Learned estimates of DFT results for known or invented materials (not calculations).

According to ML-r²SCAN+rVV10, the (110) surface of NiPdO3 in Pa-3 has a surface energy of 1.94 J/m². At the ML-DFT (r2SCAN) level, Y₂AgGe(104) in Amm2 shows a workfunction of 3.58 eV. At the ML-r²SCAN with HSE06's shift level, amorphous Ga17S10Se73 (remark: a learned potential made the glass; this method failed a lab check) shows a predicted E_Tauc of 1.36 eV. At the ML-DFT (r2SCAN) level, Hf₂TiN₄ in Cmcm (remark: without LO-TO splitting) shows a highest Γ-point phonon frequency of 747 1/cm. At the ML-r²SCAN+rVV10 with HSE06 band edges level, Im-3m Nb(100) on P42/mnm MgSb2O6(001) (remark: this method failed a lab check) shows an Ec − EF at the interface of 0.07 eV. According to ML-hybrid DFT (HSE06), a missing As atom in GaAl₃As₄ in P-43m (remark: further charges may be stable) has an ε(+/0) − Ev of 1.15 eV. According to ML-DFT (r2SCAN), BeTe(110) with a VNi₂ overlayer has a specific interfacial energy of 1.29 J/m². At the ML-DFT (r2SCAN) level, LiHgSiPSe₂(203) in C222₁ shows an E_vac − E_VBM of 5.64 eV. At the ML-HSE06 + spin-orbit coupling level, the InAlN (In fraction 0.125)/In₀.₁₂₅Al₀.₅Ga₀.₃₇₅N interface (substrate: Mg₀.₁₈₇₅Zn₀.₈₁₂₅O(0001)) (remark: this method failed a lab check) shows a conduction-band edge of In₀.₁₂₅Al₀.₅Ga₀.₃₇₅N above that of In₀.₁₂₅Al₀.₈₇₅N of -0.46 eV. At the ML-DFT (r2SCAN) level, Ba₄Al₅ in P6₃/mmc shows a bulk resistivity at room temperature of 117 μΩ cm. According to ML-r²SCAN+U, K₂Mn₂CuBr₄Cl₆ in Fmmm has a hole effective mass of 1.32 mₑ. At the ML-r²SCAN+U level, Na₅Al₃As₂O₁₀ in P1 (remark: without LO-TO splitting) shows a highest Γ-point phonon frequency of 911 1/cm. According to ML-r²SCAN with HSE06 band edges, Mg on the Sc site in copper scandium oxide in R-3m (at the allowed chemical potentials that minimize its formation energy) (remark: further charges may be stable) has a formation energy (EF = Eg/2) of -0.69 eV. According to ML-DFT (r2SCAN), NaTiOF₃ in P1 has an ion-clamped dielectric constant of 2.77. According to ML-DFT (r2SCAN), Sc₀.₅₈Y₀.₄₂O₁.₅ glass (remark: a learned potential made the glass) has a formation energy E_f of -3.47 eV/atom. According to ML-r²SCAN+rVV10, a stack of two Sr(OH)₂ monolayers (remark: this method failed a lab check) has a work of adhesion (Wad) of 0.477 J/m².